Estimates, from a fitted model

ML-estimated Debye temperature [kelvin]
GeBi4S7, 205
LuBa, 128
Fe$_{5}$Pt$_{4}$, 307
La$_{2}$MnZn$_{16}$, 319
LaSi$_{2}$Al$_{4}$Pt, 400
Hg$_{2}$WO$_{5}$, 209
NdGeBS$_{5}$, 308
KCuSbTe$_{3}$, 149
NdSe$_{13}$, 170
CuTaTeO, 199
CrSn, 316
K$_{2}$Mg$_{6}$O$_{7}$, 614
TaMnSi, 419
NbRuP, 452
CaSnPd2, 226
BaRh$_{2}$Se$_{2}$, 220